Ca₅AgAu₂ (I4/mcm, #140) by ML-r²SCAN => DOS at EF 0.575 per eV per atom
MgGa₄Sn (C2/m, #12) by ML-r²SCAN => DOS at EF 0.356 per eV per atom
Y₂Er₂Mn₂SiSn (Imm2, #44) by ML-r²SCAN => DOS at EF 0.521 per eV per atom
Zr₇Mn₁₇In₇Fe₁₂ (Cm, #8) by ML-GGA-PBEsol => DOS at EF 0.89 per eV per atom